Estimates for ideal, clean interfaces

DyH2 (110)/Ta2N (10-10) interface; estimated r²SCAN+rVV10; work of separation 2.51 J/m^2